Estimates for ideal, clean interfaces

hexagonal Tc(10-11) deposited on hexagonal Pt$_2$Si$_3$(0001) by ML-predicted r²SCAN+rVV10 => interfacial work of separation 3.86 J m⁻²
orthorhombic CoB(001) deposited on rhombohedral Ni$_3$Se$_2$(01-12) by ML-predicted r²SCAN+rVV10 => interfacial work of separation 2.66 J m⁻²
Cu(111) in contact with C54-type TiSi$_2$(111) by ML-predicted r²SCAN+rVV10 (remark: this method has passed no lab check, and failed one on pairs that react) => interfacial work of separation 2.81 J m⁻²
cubic Si(111) deposited on monoclinic BiO$_2$(111) by ML-predicted r²SCAN+rVV10 => interfacial work of separation 5.3 J m⁻²
rhombohedral CuAlO$_2$(01-12) deposited on orthorhombic SrZrO$_3$(001) by ML-predicted r²SCAN+rVV10 => interfacial work of separation 1.59 J m⁻²
Cmcm VB(010) on I4/m Nb5Te4(110) by ML-predicted r²SCAN+rVV10 => interfacial work of separation 2.48 J m⁻²
orthorhombic K$_2$PtS$_2$(011) deposited on orthorhombic BaZnF$_4$(110) by ML-predicted r²SCAN+rVV10 => interfacial work of separation 0.83 J m⁻²
Pnma PdSi(011) on P4/mmm MnGa(001) by ML-predicted r²SCAN+rVV10 => interfacial work of separation 3.08 J m⁻²
Fm-3m K2S(111) on P-421m BaTe3(101) by ML-predicted r²SCAN+rVV10 => interfacial work of separation 0.32 J m⁻²
P-3m1 Ag2BaS2(0001) on R-3m Bi2Te2Se(0001) by ML-predicted r²SCAN+rVV10 => interfacial work of separation 0.57 J m⁻²
CsCl-type TiTc(100) deposited on tetragonal Cr$_5$B$_3$(112) by ML-predicted r²SCAN+rVV10 => interfacial work of separation 5.71 J m⁻²
orthorhombic Ni$_2$Si(101) deposited on orthorhombic Li$_2$PdO$_2$(011) by ML-predicted r²SCAN+rVV10 (remark: this method failed a lab check: work of separation) => interfacial work of separation 1.11 J m⁻²